ML-r²SCAN gives LaMgCu2In2 (P-3m1, #164) a resistivity times mean free path of 14 ×10⁻¹⁶ Ω m².

ML-r²SCAN gives Mo3N2 (R-3c, #167) a resistivity times mean free path of 11 ×10⁻¹⁶ Ω m².

ML-r²SCAN gives GaPb4 (I4/m, #87) a resistivity times mean free path of 11 ×10⁻¹⁶ Ω m².

ML-r²SCAN gives Sr2Y2Ga2Ag3 (Cm, #8) a resistivity times mean free path of 28 ×10⁻¹⁶ Ω m².

ML-r²SCAN predicts that La3PtIn3Si2 (P-62m, #189) has a resistivity times mean free path of 28 ×10⁻¹⁶ Ω m².

ML-r²SCAN predicts that Ti3Co4Pd (R-3m) has a resistivity times mean free path of 23 ×10⁻¹⁶ Ω m².

ML-r²SCAN predicts that LaGaSiGe2Rh6 (P3m1) has a resistivity times mean free path of 21 ×10⁻¹⁶ Ω m².

ML-r²SCAN gives YAgPt2 (P4/mmm, #123) a resistivity times mean free path of 31 ×10⁻¹⁶ Ω m².

ML-r²SCAN predicts that Fe2Sb3S (Pm) has a resistivity times mean free path of 34 ×10⁻¹⁶ Ω m².

ML-r²SCAN gives AgHfSn4 (Amm2, #38) a resistivity times mean free path of 21 ×10⁻¹⁶ Ω m².

ML-r²SCAN predicts that Hf6Mg2Zr3Al3Pd10 (P4/mmm, #123) has a resistivity times mean free path of 17 ×10⁻¹⁶ Ω m².

ML-r²SCAN gives Heusler ZrCu2In a resistivity times mean free path of 14 ×10⁻¹⁶ Ω m².

ML-r²SCAN gives ScIrGaMn4 (P4/mmm) a resistivity times mean free path of 22 ×10⁻¹⁶ Ω m².

ML-r²SCAN predicts that Ce2PdPt3Ga4 (P-4m2) has a resistivity times mean free path of 15 ×10⁻¹⁶ Ω m².

ML-r2SCAN+rVV10 predicts that Sn4SbTeS2 (P2/m, #10) has a resistivity times mean free path of 23 ×10⁻¹⁶ Ω m².

ML-r²SCAN predicts that Y3AgIn3 (C2/m, #12) has a resistivity times mean free path of 31 ×10⁻¹⁶ Ω m².